Estimated by a model fitted to DFT

Compound; Symmetry; Case; Functional; Result
α-Al2O3; -; 1NN complex of one C atom in place of a host O atom with the S_O substitutional defect; ML-estimated HSE06; binding energy (positive if they attract) (C_O(-2) + S_O(0) → C_O–S_O(-2)) 0.71 eV
zinc-blende InP; -; As_In-P_In pair; ML-HSE06; binding energy (positive if they attract) (Fermi level at the conduction band's bottom) 0.57 eV
cubic BN; -; first-neighbour pair formed by a single Cl atom replacing N and the Re-on-B substitution; ML-predicted HSE06; binding energy for Cl_N(+2) + Re_B(0) → Cl_N–Re_B(+2) 0.78 eV
bulk 2H-WS2; -; Be on W's site next to Mo on W's site; ML-predicted HSE06; binding energy, neutral complex from neutral partners 0.03 eV
monoclinic ZrO2; P21/c; beryllium in place of one zirconium atom paired with carbon substituting for zirconium; ML-predicted HSE06; E_B (neutral) 1.37 eV
HfSiO4; I41/amd; Al_Si-Se_O pair; surrogate HSE06; binding energy (positive if they attract) (Al_Si(-1) + Se_O(0) → Al_Si–Se_O(-1)) 0.06 eV
SnO; -; Hf in interstitial configuration in the +1 charge state, tetragonal; ML-HSE06; activation energy for migration 1.37 eV
monoclinic HfO2; P21/c; nearest-neighbour configuration of a single H interstitial and substitutional Na on the Hf site; ML-HSE06; complex binding energy, Na_Hf(-3) + H_i(-1) → Na_Hf–H_i(-4) -0.29 eV
wurtzite GaN; -; substitutional W on the Ga site as a nearest neighbour of substitutional C on the N site; ML-estimated HSE06; stabilization energy of the pair in C_N(-1) + W_Ga(+2) → C_N–W_Ga(+1) 1.69 eV
α-quartz SiO2; -; nearest-neighbor pair of Y in place of one Si atom and a Be_Si substitution; ML-HSE06; energy lowering upon pairing, Be_Si(0) + Y_Si(0) → Be_Si–Y_Si(0) 2.68 eV
GaSb; F-43m; Ta migration by the vacancy mechanism, zinc-blende, on Ga's site, paired with a vacancy of Ga, charge +2; ML-r2SCAN; migration barrier 1.91 eV
MgO; Fm-3m; migration of interstitial nitrogen, rock-salt, charge 0; surrogate r2SCAN; activation energy for migration 1.58 eV